Estimated by a model fitted to DFT

Q: What does ML-estimated r2SCAN+rVV10 give for Fm-3m CaF2(110) on R-3m NaScO2(0001)?
A: The interfacial work of separation is 1.08 J m-2.

Task: estimate the ML-estimated r2SCAN+rVV10 result for a ZrNi₃(0001)/bcc W(111) junction.
Answer: interfacial work of separation 4.35 J m-2